Estimates, from a fitted model

# ML-estimated elastic constant C12 [GPa]; ML-estimated shear modulus [gigapascals]; ML-estimated enthalpy of formation [eV/atom]; ML-estimated volume per atom [Å³ per atom]
Y<sub>0.96</sub>H<sub>0.04</sub>B<sub>5.7</sub>: 30.2 78 -0.45 9.79
Cu<sub>2</sub>MnSb: 77 28.2 -0.06 15.35
Ni<sub>2</sub>Ga: 154 59 -0.36 11.62
GaSe<sub>0.9</sub>S<sub>0.1</sub>: 31.7 19.6 -0.89 24.0
Fe<sub>3.37</sub>As<sub>0.63</sub> (space group Pm-3n, No. 223): 104 52 -0.06 12.32
Zr<sub>0.98</sub>Hf<sub>0.02</sub>B<sub>3.1</sub>: 87 207 -0.78 9.57